# Approximate values from a learned model for known or invented materials

Compound  Space group  Functional  Remark  Result
cubic BaZrO3(110) deposited on hexagonal WSe2(0001)  -  ML-r²SCAN+rVV10  this method failed a lab check  interfacial work of separation 0.35 J/m²
NaBaAlWO6  P2  ML-DFT (r2SCAN)  -  electronic contribution to the dielectric constant 4.11
monoclinic HfTe3(001)/hexagonal BeO(11-20)  -  ML-r²SCAN+rVV10 with HSE06 band edges  this method failed a lab check  electron Schottky barrier 5.58 eV
Ba3 In1 Te4  P4/mmm, #123  ML-r²SCAN+rVV10  -  unscreened plasma frequency 1.99 eV